ML estimates for materials that may not exist

Formula & Space group & System & Functional & Remark & Charge-state transition level (+/0) referenced to the VBM [eV] \\
\hline
VInO$_{4}$ & #13 & F on the O site & ML-HSE06 & further charges may be stable & 2.2 \\
CdAg$_{2}$GeTe$_{2}$Se$_{2}$ & #5 & Sr on the Ag site & ML-HSE06 & further charges may be stable & 0.8 \\
AlRbSi & #194 & P on the Rb site & ML-HSE06 & further charges may be stable & 0.3 \\
BaGeO$_{3}$ & #15 & Ge self-interstitial & ML-r²SCAN with HSE06 band edges & further charges may be stable & 3.9 \\
Mg$_{3}$Cd$_{2}$GaPW$_{3}$N$_{10}$ & #11 & antisite Ga on the N sublattice & ML-r²SCAN with HSE06 band edges & further charges may be stable & 1.0 \\
BeZnSi$_{2}$Sb$_{4}$ & #82 & vacancy on the Sb sublattice & ML-DD-RSH-CAM & further charges may be stable & 0.1 \\
CdTe & F-43m & V on Cd's site & ML-r²SCAN with HSE06 band edges & further charges may be stable & 0.8 \\
SnKP & #186 & vacancy on the Sn sublattice & ML-r²SCAN with HSE06 band edges & further charges may be stable & 0.0 \\
ordered Hf$_{0.75}$Zr$_{0.25}$S$_{2}$ & #166 & Nb on the Zr site & ML-HSE06 & further charges may be stable & 1.1 \\
BaZn(CO3)F2 & P63/m & Si on Zn's site & ML-HSE06 & further charges may be stable & 5.3 \\
CaSiO$_{3}$ & #15 & Cl on the O site & ML-r²SCAN with HSE06 band edges & further charges may be stable & 4.8 \\
GaAl2N3 & Cm & Al on Ga's site & ML-r²SCAN with HSE06 band edges & further charges may be stable & 0.2 \\
PtSr$_{4}$O$_{6}$ & #167 & Ce on the Pt site & ML-r²SCAN with HSE06 band edges & further charges may be stable & 0.5 \\
YSbO$_{4}$ & #15 & Zr on the Y site & ML-DD-RSH-CAM & further charges may be stable & 5.3 \\
ZrP$_{2}$S$_{6}$ & #84 & As on the S site & ML-r²SCAN with HSE06 band edges & further charges may be stable & 1.0 \\
BaAlIO6 & P312 & interstitial Al & ML-HSE06 & further charges may be stable & 3.7 \\
LiNbO3 & R3c & W on Nb's site & ML-r²SCAN with HSE06 band edges & further charges may be stable & 4.3 \\
scheelite-type CaSeO$_{4}$ & - & interstitial H & ML-r²SCAN with HSE06 band edges & further charges may be stable & 3.5 \\
SnCdCu$_{2}$TeSe$_{3}$ & #8 & Pr on the Cd site & ML-r²SCAN+rVV10 with HSE06 band edges & further charges may be stable; 4f levels left out & 0.6 \\
AlVO4 & I-4 & N on O's site & ML-HSE06 & further charges may be stable & 1.2 \\
3C-AlN & - & Fe on the Al site & ML-r²SCAN with HSE06 band edges & further charges may be stable & 1.1 \\
AlCuO$_{2}$ & #194 & Cr on the Cu site & ML-HSE06 & further charges may be stable & 1.3 \\
CuIr$_{2}$Ti$_{2}$As & #6 & vacancy on the As sublattice & ML-HSE06 & further charges may be stable & 0.4 \\
Hf$_{3}$SiO$_{8}$ & #121 & Hf self-interstitial & ML-r²SCAN with HSE06 band edges & further charges may be stable & 5.2 \\